Source of all values: a machine-learned model estimating the named method's output, not calculations or measurements. Some random noise has been added.

We report the surrogate HSE06 attachment energy (one extra neutral interstitial joining a neutral cluster, positive if bound) for one Na atom in an interstitial position added to a complex of one vacancy and two As on adjoining lattice sites in α-Ge as about 1.55 eV.
Applied to a monovacancy with two Ga substituted in its first shell in diamond cubic Si (Fd-3m) after capturing the Mn interstitial, surrogate HSE06 gives the sequential binding energy (energy with which the preformed neutral cluster holds one further neutral interstitial) as 1.9 eV.
The binding energy (positive if they attract) (between neutral defects) for the Sc_Si–v_Ge complex in zinc-blende SiGe (alloy with ordered site occupancy), according to surrogate HSE06, is about 2.6 eV.
Estimated stepwise interstitial binding energy for the B_i defect attached to a single Al3V defect in silicon (remark: all defects neutral) (surrogate HSE06): 4.7 eV.
For a system consisting of a vacancy with one Ge on neighbouring lattice sites in diamond cubic elemental silicon (Fd$\bar{3}$m, No. 227) after capturing one Sc atom in an interstitial position (remark: all defects neutral), the surrogate HSE06 interstitial trapping energy is 3.1 eV.
Note that the surrogate HSE06 association energy (positive = bound) for neutral pair from neutral constituents for the Nb_i–S_i complex in zinc-blende SiGe (ordered alloy structure) is 1.0 eV.
Result for a substitutional vanadium impurity at the silicon site next to an interstitial tungsten atom in zinc-blende GeSi (compositionally ordered alloy), surrogate HSE06 level, binding energy (positive if they attract) (between neutral defects): 1.4 eV.
If surrogate HSE06 is used for the Au interstitial held at a monovacancy with two Bi substituted in its first shell in Ge (remark: all defects neutral), the resulting interstitial-to-cluster binding energy is 3.2 eV.
Checked the surrogate HSE06 binding energy (positive if they attract) (between neutral defects) for the Br_{Si}–O_{Si} complex in Si and got 2.93 eV.
